Machine-learning estimates, not calculations

When substitutional Mn on the Zr site and an interstitial Co atom on neighbouring sites in HfZrO4 [Pc] (an ordered alloy) is calculated with ML-predicted HSE06, the stabilization energy of the pair in Mn_Zr(0) + Co_i(+2) → Mn_Zr–Co_i(+2) is 0.81 eV.
When the F_O-Se_O pair in monoclinic HfO2 is calculated with ML-estimated HSE06, the reaction energy gain for F_O(+1) + Se_O(+2) → F_O–Se_O(+3) is -0.13 eV.
When substitutional Be on the Al sublattice next to a Hf atom occupying an Al site in α-Al2O3 is calculated with ML-estimated HSE06, the binding energy (positive if they attract) (Be_Al(0) + Hf_Al(+1) → Be_Al–Hf_Al(+1)) is 0.4 eV.
When the nearest-neighbour pair of Sn at a site normally held by W and the Li_W substitutional defect in 2H-WSe2 [P63/mmc] is calculated with ML-predicted HSE06, the binding energy (positive if they attract) (Li_W(-1) + Sn_W(-1) → Li_W–Sn_W(-2)) is 0.52 eV.
When an extra C atom between lattice sites and Sn on the Ge sublattice side by side in diamond-cubic Ge is calculated with ML-estimated HSE06, the neutral binding energy is 0.22 eV.
When C substituting for N next to a single Mg atom replacing B in bulk hexagonal BN is calculated with ML-predicted HSE06, the association energy for C_N(0) + Mg_B(-1) → C_N–Mg_B(-1) is 0.2 eV.
We ran ML-HSE06 on interstitial N and Ca occupying one Ga site on neighbouring sites in wurtzite GaN [P63mc] and found that its stabilization energy of the pair in Ca_Ga(-1) + N_i(0) → Ca_Ga–N_i(-1) is 0.42 eV.
We ran ML-estimated HSE06 on a complex of In substituting for Mo and Te substituting for S in 2H-MoS2 [P63/mmc] and found that its reaction energy gain for In_Mo(-2) + Te_S(0) → In_Mo–Te_S(-2) is 0.07 eV.
When interstitial Mn next to interstitial O in Si-I is calculated with ML-predicted HSE06, the binding energy for E_F pinned at the conduction band's bottom is 0.65 eV.
When a single C interstitial paired with the Zn-on-Si substitution at nearest-neighbour distance in 4H-SiC is calculated with surrogate HSE06, the binding energy of the -1 complex is 1.93 eV.
When In on Cd's site next to interstitial Cr in zinc-blende CdTe [F-43m] is calculated with ML-HSE06, the binding energy when E_F lies at the conduction band's bottom is 0.17 eV.
We ran surrogate HSE06 on Li occupying one Zr site as a nearest neighbour of the Ag-on-Zr substitution in zircon, ZrSiO4 and found that its pair binding energy for a Fermi level at mid-gap is -2.06 eV.